# Approximate values from a learned model for materials that may not exist (not calculations)

Calculations on amorphous Si43Ge17Se25Te15 with ML-r²SCAN+rVV10 (remark: a learned potential made the glass) yield an elastic modulus of 42.8 GPa. With ML-r²SCAN+rVV10, we obtain for melt-quenched amorphous Ta-Si-Ti-O (cation ratio Ta:Si:Ti = 57:22:21) (remark: a learned potential made the glass) an elastic modulus of 86 GPa. Calculations on amorphous S27Ge8Al65 with ML-r²SCAN+rVV10 (remark: a learned potential made the glass) yield an elastic modulus of 75 GPa. With ML-r²SCAN+rVV10, we obtain for melt-quenched amorphous B-La-Mg-O (cation ratio B:La:Mg = 62:20:18) (remark: a learned potential made the glass) an elastic modulus of 70 GPa. With ML-r²SCAN+rVV10, we obtain for melt-quenched amorphous Sr-Zr-Ta-O (cation ratio Sr:Zr:Ta = 83:13:4) (remark: a learned potential made the glass) an elastic modulus of 59 GPa. Calculations on amorphous La42B23Al21Si14 oxide with ML-r²SCAN+rVV10 (remark: a learned potential made the glass) yield an elastic modulus of 77 GPa. Calculations on melt-quenched amorphous Ta-Al-Si-O (cation ratio Ta:Al:Si = 74:20:6) with ML-r²SCAN+rVV10 (remark: a learned potential made the glass) yield an elastic modulus of 91 GPa. Calculations on amorphous La72Cu28 oxide with ML-r²SCAN+rVV10 (remark: a learned potential made the glass) yield an elastic modulus of 78 GPa. Calculations on melt-quenched amorphous Y-Ta-Al-O (cation ratio Y:Ta:Al = 56:38:6) with ML-r²SCAN+rVV10 (remark: a learned potential made the glass) yield an elastic modulus of 111 GPa. With ML-r²SCAN+rVV10, we obtain for amorphous In35Ga27Si27Ge11 oxide (remark: a learned potential made the glass) an elastic modulus of 89 GPa. With ML-r²SCAN+rVV10, we obtain for melt-quenched amorphous Al-Zr-Hf-O (cation ratio Al:Zr:Hf = 49:37:14) (remark: a learned potential made the glass) an elastic modulus of 148 GPa. Calculations on melt-quenched amorphous Nb-Sr-B-O (cation ratio Nb:Sr:B = 58:22:20) with ML-r²SCAN+rVV10 (remark: a learned potential made the glass) yield an elastic modulus of 60 GPa. Calculations on melt-quenched amorphous Se-As-S-Te (26 at.% As, 24 at.% S and 8 at.% Te, balance Se) with ML-r²SCAN+rVV10 (remark: a learned potential made the glass) yield an elastic modulus of 14.0 GPa. Calculations on amorphous Ge30As19In15Se36 with ML-r²SCAN+rVV10 (remark: a learned potential made the glass) yield an elastic modulus of 37.1 GPa. With ML-DFT-r2SCAN, we obtain for amorphous Co81B13W6 (remark: a learned potential made the glass; the modulus is about 15% above a fully relaxed glass's) an elastic modulus of 174 GPa. With ML-DFT-r2SCAN, we obtain for a-Fe-Mo-Zr (32 at.% Mo and 7 at.% Zr, balance Fe) (remark: a learned potential made the glass; the modulus is about 15% above a fully relaxed glass's) an elastic modulus of 140 GPa.